| compound | space group | system | method | ΔE for site exchange of a nearby atom pair [eV] |
|---|---|---|---|---|
| Mn3GaN (manganese gallium nitride) | R-3m | interchange of one N atom and one Mn atom, charge: 0 | ML-DFT-r2SCAN | 5.38 |